Formula; Space group; Theory; Bulk modulus B0 [GPa]
Sc15CaC8; P3m1; ML-r²SCAN; 72
tetragonal La5Nb9S20; I41md; ML-r2SCAN+rVV10; 89
orthorhombic Cs3CuO3; Pbca; ML-r2SCAN+U; 27.7
tetragonal NdCrAsC; P4/nmm; ML-r²SCAN; 104
La8Sc4Co3O24; C2/c; ML-r2SCAN+U; 163
monoclinic HgGe(PO4)2; Cm; ML-r²SCAN; 78
rhombohedral ZnCo5Ga2; R-3m; ML-r²SCAN; 175
tetragonal Ti3Cu4Si6; I4/mmm; ML-r²SCAN; 151
monoclinic Hf4Si6SnTe13; Pm; ML-r2SCAN+rVV10; 31.8
tetragonal HfTm2Al; P4/mmm; ML-r²SCAN; 70
monoclinic TiV2C3; P21/m; ML-r²SCAN; 301
trigonal B6AsP5; P31m; ML-r2SCAN+rVV10; 167